Machine-learning estimates, not calculations

When a film of tetragonal Ni3P (110) on pyrite-type PtAs2 (110) is calculated with ML-predicted r2SCAN+rVV10 (remark: this method failed a lab check: work of separation), the interface separation energy is 2.21 J m-2. We ran ML-predicted r2SCAN+rVV10 on a film of cubic SnF3 (111) on trigonal Mg3Nb6O11 (0001) and found that its interface separation energy is 1.85 J m-2. When a film of trigonal MgCl2 (0001) on trigonal Ac2O3 (01-11) is calculated with ML-predicted r2SCAN+rVV10, the interface separation energy is 0.51 J m-2. We ran ML-predicted r2SCAN+rVV10 on a film of fcc Cu (100) on hexagonal Sc5Ge3 (10-11) and found that its interface separation energy is 2.51 J m-2. When a film of Heusler Co2MnGe (110) on TaN (10-10) (P-62m) is calculated with ML-predicted r2SCAN+rVV10, the interface separation energy is 3.79 J m-2. We ran ML-predicted r2SCAN+rVV10 on Fm-3m Ir(111) on P6/mmm YSi2(11-20) and found that its interface separation energy is 4.02 J m-2. We ran ML-predicted r2SCAN+rVV10 on a film of hexagonal Ta2AlC (0001) on fcc Cu (110) and found that its interface separation energy is 4.24 J m-2. We ran ML-predicted r2SCAN+rVV10 on a film of tetragonal VNi3 (112) on CsCl-type PrHg (110) and found that its interface separation energy is 2.95 J m-2. When a film of cubic Sc3InN (110) on monoclinic MoO2 (10-1) is calculated with ML-predicted r2SCAN+rVV10, the interface separation energy is 2.68 J m-2. We ran ML-predicted r2SCAN+rVV10 on a film of cubic RuAl (110) on L21 Co2FeAl (110) and found that its interface separation energy is 4.17 J m-2. We ran ML-predicted r2SCAN+rVV10 on a film of cubic TmAu (100) on cubic Si (100) (remark: this method failed a lab check: work of separation) and found that its interface separation energy is 2.97 J m-2. We ran ML-predicted r2SCAN+rVV10 on a film of cubic HfB12 (111) on cubic YbHg (110) and found that its interface separation energy is 3.27 J m-2. When a film of hexagonal MgTe (10-10) on orthorhombic CrSBr (001) is calculated with ML-predicted r2SCAN+rVV10, the interface separation energy is 0.17 J m-2. We ran ML-predicted r2SCAN+rVV10 on a film of CsCl-type TbZn (111) on hexagonal Pm (0001) and found that its interface separation energy is 2.28 J m-2. When Ca(111) on NiSi2(110) (fluorite structure) is calculated with ML-predicted r2SCAN+rVV10 (remark: this method has passed no lab check, and failed one on pairs that react), the work of interfacial separation per unit area is 2.28 J m-2. We ran ML-predicted r2SCAN+rVV10 on Pm-3m VTc(111) on Pmmn TaNi3(001) and found that its interface separation energy is 4.29 J m-2. When a film of CsCl-type NdZn (110) on TaN (10-11) (P-62m) is calculated with ML-predicted r2SCAN+rVV10, the interface separation energy is 2.7 J m-2. We ran ML-predicted r2SCAN+rVV10 on a film of rhombohedral PdCoO2 (01-12) on rhombohedral ScCl3 (0001) (remark: this method failed a lab check: work of separation) and found that its interface separation energy is 0.37 J m-2. When Au(001) on TiSi2(010) (C54 structure) is calculated with ML-predicted r2SCAN+rVV10 (remark: this method has passed no lab check, and failed one on pairs that react), the work of interfacial separation per unit area is 2.67 J m-2. We ran ML-predicted r2SCAN+rVV10 on R-3m KPrO2(0001) on Pnma SrV2O6(001) and found that its interface separation energy is 0.68 J m-2. When Pm-3m Ba3SnO(100) on Fm-3m LaBi(100) is calculated with ML-predicted r2SCAN+rVV10, the interface separation energy is 1.01 J m-2. We ran ML-predicted r2SCAN+rVV10 on Zn(0001) on Mo2B(101) (CuAl2 structure) (remark: this method has passed no lab check, and failed one on pairs that react) and found that its work of interfacial separation per unit area is 3.14 J m-2. We ran ML-predicted r2SCAN+rVV10 on a film of δ-Ni2Si (100) on CdSb-type ZnAs (001) (remark: this method failed a lab check: work of separation) and found that its interface separation energy is 2.08 J m-2. We ran ML-predicted r2SCAN+rVV10 on a film of CsCl-type TmTl (111) on rhombohedral InSe (0001) (remark: this method failed a lab check: work of separation) and found that its interface separation energy is 1.43 J m-2. When I41md NbAs(001) on P21 HfZrO4(001) [ferroelectric hafnia (100)] is calculated with ML-predicted r2SCAN+rVV10 (remark: this method failed a lab check: work of separation), the interface separation energy is 2.46 J m-2. When a film of fcc Ag (111) on cubic PtAl (111) is calculated with ML-predicted r2SCAN+rVV10, the interface separation energy is 2.37 J m-2. We ran ML-predicted r2SCAN+rVV10 on a film of orthorhombic ThSe2 (101) on rhombohedral KDyS2 (10-14) and found that its interface separation energy is 0.4 J m-2. When a film of α2-Ti3Al (0001) on monoclinic TaSb2 (10-1) is calculated with ML-predicted r2SCAN+rVV10, the interface separation energy is 2.41 J m-2. We ran ML-predicted r2SCAN+rVV10 on I-43d Y2C3(100) on Pm-3m TbHg(100) and found that its interface separation energy is 2.84 J m-2. When a film of B2 ErMg (100) on cubic NiMnSb (100) is calculated with ML-predicted r2SCAN+rVV10, the interface separation energy is 3.2 J m-2. When Pm-3m LaCd(100) on Pm-3m PrHg(110) is calculated with ML-predicted r2SCAN+rVV10, the interface separation energy is 1.71 J m-2. When a film of antifluorite Mg2Si (110) on monoclinic Ga2Se3 (010) is calculated with ML-predicted r2SCAN+rVV10, the interface separation energy is 0.97 J m-2.